Learned estimates of DFT results for known or invented materials (not calculations)

We ran ML-r2SCAN on Pd9VSn2 in P4/mmm (remark: probably metallic, and in good metals electrons carry most of the heat) and found that its minimum lattice thermal conductivity is 0.9 W/(m·K). We ran ML-r2SCAN+rVV10 on Pr2AuZn3 in Pmm2 (remark: probably metallic, and in good metals electrons carry most of the heat) and found that its minimum lattice thermal conductivity is 0.49 W/(m·K). We ran ML-r2SCAN+rVV10 on Ge4H8BrCuOS in P21/c and found that its minimum lattice thermal conductivity is 0.51 W/(m·K). When Ta₂FeAgIn₂ in I4̄2d, tetragonal is calculated with ML-r2SCAN (remark: probably metallic, and in good metals electrons carry most of the heat), the minimum lattice thermal conductivity is 0.69 W/(m·K).